Machine-learning estimates, not calculations

With surrogate r2SCAN+rVV10, we obtain for cubic BAs(110) with an orthorhombic LaScO₃(100) overlayer a work of separation of 1.29 J/m².
Calculations on cubic KNiF₃(100) with a hexagonal WN(101̄0) overlayer with surrogate r2SCAN+rVV10 (remark: this method failed a lab check: work of separation) yield a work of separation of 1.14 J/m².
With surrogate r2SCAN+rVV10, we obtain for hexagonal YCu₅(0001) with a fcc Co(100) overlayer a work of separation of 3.87 J/m².
With surrogate r2SCAN+rVV10, we obtain for Pm-3m NdHg(110) on R-3m SmSI(0001) (remark: this method failed a lab check: work of separation) a work of separation of 0.66 J/m².
Calculations on rhombohedral YOF(0001) with a hexagonal perovskite Ba₅Nb₄O₁₅(0001) overlayer with surrogate r2SCAN+rVV10 yield a work of separation of 0.35 J/m².
Calculations on orthorhombic Nb₃B₄(001) with a hexagonal Zr(101̄1) overlayer with surrogate r2SCAN+rVV10 yield a work of separation of 4.38 J/m².
Calculations on orthorhombic Ir₃Si₄(100) with a hexagonal MnAs(101̄0) overlayer with surrogate r2SCAN+rVV10 yield a work of separation of 2.48 J/m².
With surrogate r2SCAN+rVV10, we obtain for monoclinic HfSe₃(001) with a hexagonal Tc(101̄1) overlayer (remark: this method failed a lab check: work of separation) a work of separation of 2.08 J/m².
Calculations on cubic HfW₂(100) with a hexagonal Hf(0001) overlayer with surrogate r2SCAN+rVV10 yield a work of separation of 4.67 J/m².
With surrogate r2SCAN+rVV10, we obtain for rhombohedral BaTiF₆(101̄0) with a β-W(100) overlayer (remark: this method failed a lab check: work of separation) a work of separation of 0.83 J/m².
Calculations on cubic C(110) with a rhombohedral GaF₃(101̄4) overlayer with surrogate r2SCAN+rVV10 yield a work of separation of 1.64 J/m².
Calculations on TaN(101̄1) (P6̄m2) with a cubic YMg(100) overlayer with surrogate r2SCAN+rVV10 yield a work of separation of 3.32 J/m².